1. ZnO(0001) with a Cu₂As overlayer: ML-r²SCAN with HSE06 band edges (remark: this method failed a lab check) Schottky barrier Φn -0.12 eV
2. InAlAs₂(001) with a Zr₅Te₄ overlayer: ML-r²SCAN with HSE06 band edges (remark: this method failed a lab check) Schottky barrier Φn 0.51 eV
3. AlP(110) with a Zr₂Cu overlayer: ML-r²SCAN with HSE06 band edges (remark: this method failed a lab check) Schottky barrier Φn 0.47 eV
4. AlGaN₂(101̄0) with a Hf₄CuSi₄ overlayer: ML-r²SCAN with HSE06 band edges (remark: this method failed a lab check) Schottky barrier Φn 1.41 eV
5. ZnSe(001) with a LaS overlayer: ML-r²SCAN with HSE06 band edges (remark: this method failed a lab check) Schottky barrier Φn 0.78 eV
6. AlGaAs₂(110) with a Pd₅In₃ overlayer: ML-r²SCAN with HSE06 band edges (remark: this method failed a lab check) Schottky barrier Φn 0.97 eV
7. Ga₂AsSb(110) with a ZrCu₅ overlayer: ML-r²SCAN with HSE06 band edges (remark: this method failed a lab check) Schottky barrier Φn 0.00 eV
8. 4H-SiC(0001) with a MgAg overlayer: ML-r²SCAN with HSE06 band edges (remark: this method failed a lab check) Schottky barrier Φn 1.43 eV
9. TiGa3 on diamond(001): ML-r²SCAN with HSE06 band edges (remark: this method failed a lab check) Schottky barrier Φn 3.95 eV
10. diamond(001) with a NiP₃ overlayer: ML-r²SCAN with HSE06 band edges (remark: this method failed a lab check) Schottky barrier Φn 4.11 eV
11. GaN(0001̄) with a TaC overlayer: ML-r²SCAN with HSE06 band edges (remark: this method failed a lab check) Schottky barrier Φn 0.84 eV
12. GaN(0001̄) with a MoAl₅ overlayer: ML-r²SCAN with HSE06 band edges (remark: this method failed a lab check) Schottky barrier Φn 0.44 eV
13. AlP(110) with a LaZn₅ overlayer: ML-r²SCAN with HSE06 band edges (remark: this method failed a lab check) Schottky barrier Φn 0.63 eV
14. Ti3Ga on c-BN(110): ML-r²SCAN with HSE06 band edges (remark: this method failed a lab check) Schottky barrier Φn 3.33 eV
15. Ti3AlC2 on BP(001): ML-r²SCAN with HSE06 band edges (remark: this method failed a lab check) Schottky barrier Φn 0.86 eV
16. Si(001) with a TaAl₃ overlayer, with N segregation: ML-r²SCAN with HSE06 band edges (remark: this method failed a lab check) Schottky barrier Φn 0.40 eV
17. GaN(0001̄) with a Ti₂Pd₃ overlayer: ML-r²SCAN with HSE06 band edges (remark: this method failed a lab check) Schottky barrier Φn 0.85 eV
18. GaP(110) with a Ta₅Si₃ overlayer: ML-r²SCAN with HSE06 band edges (remark: this method failed a lab check) Schottky barrier Φn 1.14 eV
19. Ge(111) with a RuGa overlayer: ML-r²SCAN with HSE06 band edges (remark: this method failed a lab check) Schottky barrier Φn 0.68 eV
20. AlN(0001) with a LaSn₃ overlayer: ML-r²SCAN with HSE06 band edges (remark: this method failed a lab check) Schottky barrier Φn 2.33 eV
21. 4H-SiC(0001) with a RhSi overlayer: ML-r²SCAN with HSE06 band edges (remark: this method failed a lab check) Schottky barrier Φn 1.62 eV
22. BP(001) with a TaPt₃ overlayer: ML-r²SCAN with HSE06 band edges (remark: this method failed a lab check) Schottky barrier Φn 1.27 eV
23. InP(001) with a TaCo₃ overlayer: ML-r²SCAN with HSE06 band edges (remark: this method failed a lab check) Schottky barrier Φn 0.39 eV
24. SiGe(001) with a ZrPt₃ overlayer: ML-r²SCAN with HSE06 band edges (remark: this method failed a lab check) Schottky barrier Φn 0.70 eV
25. TiIr3 on GaP(110): ML-r²SCAN with HSE06 band edges (remark: this method failed a lab check) Schottky barrier Φn 1.13 eV
26. SiGe(110) with a TaC overlayer: ML-r²SCAN with HSE06 band edges (remark: this method failed a lab check) Schottky barrier Φn 0.60 eV
27. BeTe(110) with an YGa₂ overlayer: ML-r²SCAN with HSE06 band edges (remark: this method failed a lab check) Schottky barrier Φn 1.56 eV
28. ZnO(101̄0) with a Mo₃Os overlayer: ML-r²SCAN with HSE06 band edges (remark: this method failed a lab check) Schottky barrier Φn -0.04 eV
29. diamond(001) with a TiAl overlayer: ML-r²SCAN with HSE06 band edges (remark: this method failed a lab check) Schottky barrier Φn 3.77 eV
30. In₂AsP(001) with a TiIr overlayer: ML-r²SCAN with HSE06 band edges (remark: this method failed a lab check) Schottky barrier Φn -0.12 eV
31. 4H-SiC(0001̄) with a Pd₂Si overlayer: ML-r²SCAN with HSE06 band edges (remark: this method failed a lab check) Schottky barrier Φn 1.27 eV
32. Si(110) with a MoP overlayer, with B segregation: ML-r²SCAN with HSE06 band edges (remark: this method failed a lab check) Schottky barrier Φn 0.59 eV